# ML estimates for real and hypothetical materials (not first-principles results)

Q: What does ML-HSE06 give for YAlBiNO3 (C2/c)?
A: The estimated VBM–CBM gap is 2.71 eV.

Task: estimate the ML-HSE06 + spin-orbit coupling result for a GaAs0.75P0.25/Al0.75Ga0.25As heterostructure, strained to GaAs (001) (remark: this method failed a lab check).
Answer: CBO (Al0.75Ga0.25As − GaAs0.75P0.25) 0.08 eV

Task: estimate the ML model of the study of adsorption in HSE06 (starting from r2SCAN's structures) result for a (111)-oriented surface of intermetallic Ba3RhIn (C2/m).
Answer: O adsorption energy (HSE06) -1.57 eV

Task: estimate the ML-r2SCAN+rVV10 with HSE06 band edges result for Pm-3m K3AuO(110) on I4/mmm Na2HgO2(001).
Answer: VBO (K3AuO − Na2HgO2) 1.48 eV

Task: estimate the ML-r2SCAN+rVV10 with HSE06 band edges result for the NaF(100)/SnO2(100) interface, fit 2.
Answer: VBO (NaF − SnO2) -1.35 eV

Task: estimate the ML-r2SCAN result for intermetallic Mg13Ni2Pt4Rh2 (C2/m).
Answer: G-modulus 41.0 GPa

Q: What does ML-r2SCAN on a learned potential's paths give for migration of the zinc vacancy in intermetallic CaZn2 (Imma) (path: the easiest)?
A: The migration barrier is 0.65 eV.

Task: estimate the ML model of a dielectric-dependent hybrid + spin-orbit coupling result for a LaScO3/BaSnO3 heterostructure, strained to SrTiO3 (001) (remark: this method failed a lab check).
Answer: CBO (BaSnO3 − LaScO3) -3.27 eV